Properties predicted by machine learning for known or invented materials

ML-r2SCAN+rVV10 run on film of Tl(0001) on HfO2(001) (tetragonal zirconia structure) (remark: this method failed a lab check) finished: W_sep = 0.43 J/m^2
ML-r2SCAN+rVV10 run on film of Sn(100) on ZnO(10−10) (wurtzite type) (remark: this method failed a lab check) finished: W_sep = 0.94 J/m^2
ML-r2SCAN+rVV10 run on CuPd(110) on Ti-ended Ti2AlN(0001) (211 MAX structure) (remark: this method failed a lab check) finished: W_sep = 5.04 J/m^2
ML-r2SCAN+rVV10 run on Pb(001) on TaN-ended TaN(10−11) (tungsten carbide structure) (remark: this method failed a lab check) finished: W_sep = 1.48 J/m^2
ML-r2SCAN+rVV10 run on film of TiN(001) on SrO(001) (rock salt type) (remark: this method failed a lab check) finished: W_sep = 0.68 J/m^2
ML-r2SCAN+rVV10 run on film of Na(110) on Mo-terminated MoC(0001) (tungsten carbide type) (remark: this method failed a lab check) finished: W_sep = 1.30 J/m^2
ML-r2SCAN+rVV10 run on film of Rh(111) on Hf-terminated HfB2(0001) (aluminium diboride type) (remark: this method failed a lab check) finished: W_sep = 6.14 J/m^2
ML-r2SCAN+rVV10 run on film of Na(110) on TiSi2(010) (C54 structure) (remark: this method failed a lab check) finished: W_sep = 1.11 J/m^2